Machine-learning estimates, not calculations

Q: What does ML-estimated HSE give for a defect pair of Ti at the Si position and Bi at the C position (TiSi–BiC) in 4H-silicon carbide (remark: shallow levels aren't counted)?
A: The (0/+1) CTL above the VBM is 2.37 eV.

Task: estimate the surrogate HSE result for a defect pair of an interstitial H atom and Ti at the Hf position (Hᵢ–Ti_Hf) in monoclinic hafnium oxide (#14).
Answer: binding energy of the complex (Fermi level at the host's own trapped hole's level, positive = bound) 0 eV